Surrogate-model predictions

monoclinic zirconium dioxide, C in an interstitial position next to a W-for-Zr substitution | ML-estimated DFT-HSE06 (remark: shallow levels aren't counted) | E(2+/4+) - E_VBM: 2.34 eV
baddeleyite-type hafnia, Ni-for-Hf substitution next to a Be-for-Hf substitution | ML-predicted DFT-HSE06 | binding energy E_b (positive means attraction) for neutral defects: 1.31 eV
4H-SiC in P63mc, Al on Si's site next to Pt on Si's site | ML-DFT-HSE06 | binding energy E_b (positive means attraction) for p-type limit, E_F = E_v: 0.63 eV
aluminum nitride, Zr-for-Al substitution next to a Sc-for-Al substitution | ML-DFT-HSE06 | binding energy E_b (positive means attraction) for Sc(Al)^{0} + Zr(Al)^{+} -> (Sc(Al)–Zr(Al))^{+}: 0.01 eV